formula  space group  system  method  remark  result
PtTi on top of a-Al$_2$O$_3$, interfacial oxygen 7 nm⁻²  -  -  ML-DFT-r2SCAN  a learned potential made the glass; this method failed a lab check  effective work function 4.73 eV
Ti$_3$Au$_7$ (310) surface  No. 12  -  ML-DFT-r2SCAN  -  work function 4.56 eV
Sr$_4$Pd$_3$Pt$_3$  No. 5  -  ML-DFT-r2SCAN  -  plasma frequency 2.29 eV
PbThO$_3$  No. 55  Pb vacancy hopping, ion charge: 2, path: the easiest  ML-r²SCAN on a learned potential's paths  -  migration barrier 2.32 eV
CeNiAs  No. 187  -  ML-DFT-r2SCAN  -  bulk modulus 102 GPa
SrV$_3$In$_3$Ag$_6$O$_{16}$  No. 146  -  ML-DFT-r2SCAN  -  mean electron effective mass 0.83 m_e
amorphous Sn57Zn23W20 oxide  -  -  ML-r²SCAN+rVV10  a learned potential made the glass  density 6.49 g/cm³
Au$_7$BrO$_{16}$  No. 37  -  ML-DFT-r2SCAN  -  bulk modulus 67 GPa
Ag$_{19}$Te$_{81}$ glass  -  -  ML-r²SCAN+rVV10  a learned potential made the glass  density 6.50 g/cm³
Pd  -  single ruthenium impurity atom  ML-DFT-r2SCAN  -  heat of solution from its element 0.49 eV
Li$_2$Cr$_3$O$_6$  No. 2  -  ML-r²SCAN+U  -  mean electron effective mass 7.6 m_e
amorphous Ge31Te53Se16  -  -  ML-r²SCAN+D3  a learned potential made the glass  formation energy 0.01 eV/atom
arsenene monolayer in contact with Zn(10$\bar{1}$0)  -  -  ML-r²SCAN+rVV10  -  unrelaxed work of separation 0.41 J/m²
monolayer MoSi2N4 on Ti3C2Cl2  -  -  ML-r²SCAN+rVV10 with HSE06 band edges  this method failed a lab check  electron barrier 1.24 eV
Hf$_4$Zr$_2$O (100) surface  No. 12  -  ML-DFT-r2SCAN  -  surface energy 1.84 J/m2
Rb2DyScS4  Pnma  -  ML-r²SCAN+rVV10  -  mean electron effective mass 0.84 m_e
amorphous Ga34Si32W24Sn10 oxide  -  -  ML-r²SCAN+rVV10  a learned potential made the glass  formation energy -2.30 eV/atom
TaPdPtNi  No. 119  -  ML-DFT-r2SCAN  -  bulk modulus 254 GPa
interface of NaNbO$_3$ with PbHfO$_3$, pseudomorphic on PbHfO$_3$(001)  -  -  an ML model of a dielectric-dependent hybrid + SOC  this method failed a lab check  hole barrier from the first layer into the second -0.44 eV
Bi$_6$WO$_{12}$ (01$\bar{1}$5) surface  No. 148  -  ML-DFT-r2SCAN  -  ionization energy 5.33 eV
amorphous Zr0.6Y0.4O1.8 on Si  -  -  ML-r²SCAN with hybrid band edges  a learned potential made the glass; this method failed a lab check  electron barrier 1.40 eV
C$_2$H$_6$I$_3$InSe  No. 62  -  ML-r²SCAN+rVV10  -  hole mass 2.37 m_e
SrTe$_2$O$_2$(As$_2$O$_7$)$_2$ (10$\bar{2}$) surface  No. 14  from the bulk band edges  ML-DFT-HSE06  -  ionization energy 8.14 eV
BaNb$_2$O$_6$  No. 14  -  ML-DFT-r2SCAN  -  bulk modulus 104 GPa
amorphous Hf60Zn40 oxynitride with 50% N  -  -  ML-r²SCAN+rVV10  a learned potential made the glass  density 8.71 g/cm³
Mg$_{0.68}$Si$_{0.26}$Ti$_{0.06}$O$_{1.044}$N$_{0.184}$ glass  -  -  ML-DFT-r2SCAN  a learned potential made the glass  formation energy -2.62 eV/atom
Sr$_2$Hf$_3$O$_8$ (110) surface  No. 12  from the bulk band edges  ML-DFT-r2SCAN  -  ionization energy 6.12 eV
PbAlO(BiO$_3$)  No. 62  at a temperature of 300 K  ML-r²SCAN+U  -  isotopically pure lattice thermal conductivity 3.4 W/(m K)
LaY$_2$P$_3$  No. 194  -  ML-r²SCAN+rVV10  -  formation energy -1.82 eV/atom
amorphous Sb38Ge17Te45  -  -  ML-r²SCAN+rVV10  a learned potential made the glass  density 5.82 g/cm³
SrSnO  No. 11  -  ML-DFT-r2SCAN  -  formation energy -1.92 eV/atom
interface of PbTiO$_3$ with BaGe$_{0.25}$Sn$_{0.75}$O$_3$, pseudomorphic on Ba$_{0.5}$Pb$_{0.5}$SnO$_3$(001)  -  -  an ML model of a dielectric-dependent hybrid + SOC  this method failed a lab check  hole barrier from the first layer into the second 1.26 eV